| Formula | Space group | Functional | Result |
|---|---|---|---|
| Lu3O7Ta | Cmcm | ML-HSE06 | electronic part of the relative permittivity (εel) 4.09 |
| NpFe2PtO7 | P-1 | ML-r2SCANh | electronic part of the relative permittivity (εel) 6.87 |
| MgO3Ti | Pca2_1 | ML-r2SCAN | r2SCAN electronic dielectric constant 4.79 |
| As4BeSi2Zn | I-4 | ML-r2SCAN | electronic part of the relative permittivity (εel) 10.3 |
| BiF9MgSi | R3c | ML-HSE06 | electronic part of the relative permittivity (εel) 2.19 |
| Ca4Cl8F3Na3 | R3m | ML-r2SCAN | r2SCAN electronic dielectric constant 2.42 |
| Ga2OSTe | Cc | ML-r2SCAN and r2SCAN+rVV10 | electronic part of the relative permittivity (εel) 6.22 |
| CoLiO4Zn2 | Pmn2_1 | ML-r2SCAN | r2SCAN electronic dielectric constant 4.89 |
| Li16OP8V2 | R-3 | ML-r2SCAN | electronic part of the relative permittivity (εel) 7.90 |
| Bi2ClInO4 | P4/mmm | ML-HSE06 | electronic part of the relative permittivity (εel) 4.96 |
| KO4Re | I4_1/a | ML-PBE0 | electronic part of the relative permittivity (εel) 2.44 |
| LaO3Y | P6_3cm | ML-PBE0 | electronic part of the relative permittivity (εel) 3.61 |
| AgK2LiSe2 | Ibam | ML-HSE06 | electronic part of the relative permittivity (εel) 4.47 |
| Ag3AuS2 | R32 | ML-r2SCAN | electronic part of the relative permittivity (εel) 7.51 |
| CsInN7 | P2_12_12_1 | ML-r2SCAN | electronic part of the relative permittivity (εel) 3.01 |
| CaF6Pd | R-3 | ML-HSE06 | electronic part of the relative permittivity (εel) 2.44 |
| KMo2O2Cl7 | Pccm | ML-HSE06 | electronic part of the relative permittivity (εel) 3.00 |
| Zn3SiNi30O36 | P21 | ML-HSE06, on the structure from r2SCAN+U | electronic part of the relative permittivity (εel) 5.09 |
| B4DyMg4NbO14 | P2/m | ML-r2SCAN | r2SCAN electronic dielectric constant 3.31 |
| MgHf4N6 | C2/m | ML-HSE06 | electronic part of the relative permittivity (εel) 7.33 |
| Rb2CaPoBr4Cl4 | P-1 | ML-r2SCAN and r2SCAN+rVV10 | electronic part of the relative permittivity (εel) 3.29 |
| GdO6Pt2Tl | Pmc2_1 | ML-HSE06, on the structure from r2SCAN | ion-clamped dielectric constant from the HSE06 hybrid functional 7.55 |
| BaNbO6V | P3 | ML-r2SCAN | electronic part of the relative permittivity (εel) 4.26 |
| Gd3MnAsS7 | P63 | ML-r2SCAN and HSE06 | electronic part of the relative permittivity (εel) 6.93 |
| CaNi3O8P2 | Pccn | ML-HSE06 | electronic part of the relative permittivity (εel) 3.29 |
| Al4BaS2Se5 | P-1 | ML-r2SCAN and r2SCAN+rVV10 | electronic part of the relative permittivity (εel) 4.83 |
| Ba2BiCoO5 | P2_1/m | ML-HSE06 | electronic part of the relative permittivity (εel) 4.45 |
| AsBePTe | Cc | ML-HSE06 | electronic part of the relative permittivity (εel) 10.8 |
| SrSnF6 | Fm-3m | ML-HSE06 | electronic part of the relative permittivity (εel) 1.86 |
| AsCCsSe | Pnma | ML-HSE06 | electronic part of the relative permittivity (εel) 3.57 |
| Mn3O8Pd2 | C2/m | ML-r2SCAN+U and HSE06 | electronic part of the relative permittivity (εel) 7.45 |
| Cs3PS4 | Pnma | ML-HSE06 | electronic part of the relative permittivity (εel) 3.37 |